# Properties predicted by machine learning for known or invented materials (not simulated directly)

When β-Al0.25In0.25Ga1.5O3/β-Al1.5In0.25Ga0.25O3 on β-Al1.25Ga0.75O3(010) is calculated with an ML model of a dielectric-dependent hybrid + spin-orbit coupling (remark: this method failed a lab check), the conduction band offset of β-Al₁.₅In₀.₂₅Ga₀.₂₅O₃ with respect to β-Al₀.₂₅In₀.₂₅Ga₁.₅O₃ is 1.05 eV.
When the β-Al₀.₅In₀.₂₅Ga₁.₂₅O₃/β-(AlₓGa₁₋ₓ)₂O₃ (x = 0.625) interface, pseudomorphic on β-Ga₂O₃(−201) is calculated with an ML model of a dielectric-dependent hybrid + spin-orbit coupling (remark: this method failed a lab check), the conduction band offset of β-Al₁.₂₅Ga₀.₇₅O₃ with respect to β-Al₀.₅In₀.₂₅Ga₁.₂₅O₃ is 0.74 eV.
We ran an ML model of a dielectric-dependent hybrid + spin-orbit coupling on the BaₓPb₁₋ₓTiO₃ (x = 0.5)/SrSnO₃ interface, pseudomorphic on BiGaO₃(001) (remark: this method failed a lab check) and found that its conduction band offset of SrSnO₃ with respect to Ba₀.₅Pb₀.₅TiO₃ is 0.54 eV.
We ran an ML model of a dielectric-dependent hybrid + spin-orbit coupling on the CaSnO₃/SrₓPb₁₋ₓHfO₃ (x = 0.5) interface, pseudomorphic on Sr₀.₅Ca₀.₅HfO₃(001) (remark: this method failed a lab check) and found that its conduction band offset of Sr₀.₅Pb₀.₅HfO₃ with respect to CaSnO₃ is 1.01 eV.
When the β-(AlₓGa₁₋ₓ)₂O₃ (x = 0.625)/β-(InₓGa₁₋ₓ)₂O₃ (x = 0.125) interface, pseudomorphic on β-Al₀.₅In₀.₅GaO₃(001) is calculated with an ML model of a dielectric-dependent hybrid + spin-orbit coupling (remark: this method failed a lab check), the conduction band offset of β-In₀.₂₅Ga₁.₇₅O₃ with respect to β-Al₁.₂₅Ga₀.₇₅O₃ is -1.14 eV.
We ran an ML model of a dielectric-dependent hybrid + spin-orbit coupling on the SrₓCa₁₋ₓTiO₃ (x = 0.5)/LaAlₓSc₁₋ₓO₃ (x = 0.5) interface, pseudomorphic on SrTiO₃(001) (remark: this method failed a lab check) and found that its conduction band offset of LaAl₀.₅Sc₀.₅O₃ with respect to Sr₀.₅Ca₀.₅TiO₃ is 2.58 eV.
We ran an ML model of a dielectric-dependent hybrid + spin-orbit coupling on the Ba₀.₅Sr₀.₅Zr₀.₂₅Sn₀.₇₅O₃/AgNbO₃ interface, pseudomorphic on KTa₀.₅Nb₀.₅O₃(001) (remark: this method failed a lab check) and found that its conduction band offset of AgNbO₃ with respect to Ba₀.₅Sr₀.₅Zr₀.₂₅Sn₀.₇₅O₃ is -1.80 eV.
When the β-Al₀.₂₅In₀.₅Ga₁.₂₅O₃/β-Al₀.₇₅In₀.₅Ga₀.₇₅O₃ interface, pseudomorphic on β-Al₀.₅Ga₁.₅O₃(001) is calculated with an ML model of a dielectric-dependent hybrid + spin-orbit coupling (remark: this method failed a lab check), the conduction band offset of β-Al₀.₇₅In₀.₅Ga₀.₇₅O₃ with respect to β-Al₀.₂₅In₀.₅Ga₁.₂₅O₃ is 0.24 eV.
When the BaHfₓTi₁₋ₓO₃ (x = 0.75)/AgTaO₃ interface, pseudomorphic on KTaO₃(001) is calculated with an ML model of a dielectric-dependent hybrid + spin-orbit coupling (remark: this method failed a lab check), the conduction band offset of AgTaO₃ with respect to BaHf₀.₇₅Ti₀.₂₅O₃ is -0.55 eV.
We ran an ML model of a dielectric-dependent hybrid + spin-orbit coupling on BaHf0.5Ge0.5O3/AgNbO3 on CaZrO3(001) (remark: this method failed a lab check) and found that its conduction band offset of AgNbO₃ with respect to BaHf₀.₅Ge₀.₅O₃ is -3.14 eV.
When the BiGaO₃/BaTiO₃ interface, pseudomorphic on PrScO₃(001) is calculated with an ML model of a dielectric-dependent hybrid + spin-orbit coupling (remark: this method failed a lab check), the conduction band offset of BaTiO₃ with respect to BiGaO₃ is -0.42 eV.
When the BaZrO₃/KTaₓSb₁₋ₓO₃ (x = 0.75) interface, pseudomorphic on PbZrO₃(001) is calculated with an ML model of a dielectric-dependent hybrid + spin-orbit coupling (remark: this method failed a lab check), the conduction band offset of KTa₀.₇₅Sb₀.₂₅O₃ with respect to BaZrO₃ is -1.41 eV.